Predictions of a model fitted to DFT for possibly hypothetical materials.

When Ga3La5 [P63/mcm] is calculated with ML-r2SCAN, the λ_dip (reflectance) is 634 nm. When Nd4Sb3 [I-43d] is calculated with ML-r2SCAN+rVV10, the λ_dip (reflectance) is 546 nm.